{"compound": "Ta", "space_group": "Im-3m", "system": "dilute Si solute", "method": "ML-r²SCAN", "enthalpy of dissolution of the solute from its elemental form [eV]": -0.68}